{"formula": "Al3Sc(111) deposited on CaTiO3(001)", "xc": "ML-r2SCAN+rVV10 with HSE06 band edges", "n-type Schottky barrier [eV]": 0.01}